| Crystal | Symmetry | Case | Theory | Remark | Result |
|---|---|---|---|---|---|
| As1 Ca1 O3 | P1, no. 1 | - | ML-r2SCAN meta-GGA | - | CBM effective mass 1.71 m₀ |
| Ga2 Pt1 S6 Si1 | Pmn21, no. 31 | - | ML-r²SCAN+rVV10 | - | hole effective mass mp* 2.05 m₀ |
| Al3 In1 La1 | Imma, no. 74 | - | ML-r2SCAN meta-GGA | - | shear modulus 38.3 GPa |
| Al1 O8 Rb3(110) | I-42m, no. 121 | - | ML-r2SCAN meta-GGA | - | valence band maximum below the vacuum level 3.62 eV |
| Sc3Ru/HfSiO4 interface, interfacial oxygen 4.5 nm⁻² | - | - | ML-r2SCAN meta-GGA | a learned potential made the glass | unrelaxed Wad 2.75 J m⁻² |
| Ac4 La2 O27 Si9(1-11) | P-1, no. 2 | from the bulk band edges | ML-HSE06 hybrid DFT | - | valence band maximum below the vacuum level 7.90 eV |
| Cs1 La3 P2 Te6(010) | C2/m, no. 12 | from the bulk band edges | ML-r²SCAN+rVV10 | - | valence band maximum below the vacuum level 4.46 eV |
| matlockite-type NdOCl(001)/cubic RbCl(100) heterostructure | - | - | ML-r²SCAN+rVV10 with HSE06 band edges | 4f levels left out | barrier height for holes going from NdOCl to RbCl -0.19 eV |
| Mo1 Ru1 Ta1 Ti1 | F-43m, no. 216 | Ru/Ti site exchange, charge: 0 | ML-r2SCAN meta-GGA | - | formation energy of a close antisite pair 1.33 eV |
| GaAs1−xSbx (x = 0.5)–InxAl1−xSb (x = 0.5625) heterointerface, strained to GaSb (001) | - | - | ML-HSE06 + SOC | this method failed a lab check | barrier height for holes going from GaAs0.5Sb0.5 to In0.5625Al0.4375Sb -0.09 eV |
| tetragonal CdZnTe2(001) [zincblende (100)] on orthorhombic SiSe2(010) | - | - | ML-r²SCAN+rVV10 | this method failed a lab check | work of separation W_sep 0.20 J m⁻² |
| solid solution of magnesium in copper at a temperature of 850 K | - | - | ML-r2SCAN meta-GGA | - | free energy of solute segregation to grain boundaries -0.44 eV |
| Cr1 O4 Tl3 | P-3, no. 147 | - | ML-r2SCAN meta-GGA | - | formation energy -1.41 eV atom⁻¹ |
| Ag2 Cd1 Ge1 Se3 Te1 | Cm, no. 8 | Br_Se | ML-HSE06 hybrid DFT | further charges may be stable | charge-state transition level (0/+) referenced to the VBM 0.69 eV |
| ordered GaSb0.5P0.5 | P-4m2, no. 115 | Va_P, in the growth that favours it most | ML-r²SCAN with HSE06 band edges | further charges may be stable | E_form (EF at midgap) 2.11 eV |
| Al2 Cu2 Fe6 H5 | P-3m1, no. 164 | - | ML-DFT (PBEsol) | - | formation energy -0.07 eV atom⁻¹ |
| Si2C2H3Cl5 | P-1 | - | ML-r²SCAN+rVV10 | - | K0 10.2 GPa |
| Cu6 Ge1 Mo1 S8 | P63mc, no. 186 | P_S, in the growth that favours it most | ML-r²SCAN+rVV10 with HSE06 band edges | further charges may be stable | E_form (EF at midgap) 0.94 eV |
| Sb3 Se1 Y4 | R-3m, no. 166 | - | ML-r²SCAN+rVV10 | - | shear modulus 43.1 GPa |
| BiPS4 | P21 | - | ML-r²SCAN+rVV10 | - | formation energy -0.33 eV atom⁻¹ |
| Co1 Ga1 Nb1 Ni1 | I-4m2, no. 119 | - | ML-r2SCAN meta-GGA | - | plasma energy ħω_p 2.03 eV |
| Lu2WO6 | P2/c | N on O's site, in the growth that favours it most | ML-r²SCAN with HSE06 band edges | further charges may be stable | E_form (EF at midgap) 2.03 eV |
| non-crystalline 72TeO2-28SnO2 (mol%) | - | - | ML-r²SCAN+rVV10 | a learned potential made the glass | tensile modulus 55 GPa |
| As3 Ho4 Se1 | Pm-3m, no. 221 | - | ML-r2SCAN meta-GGA | - | electron-phonon resistivity at 300 K 18.5 uOhm cm |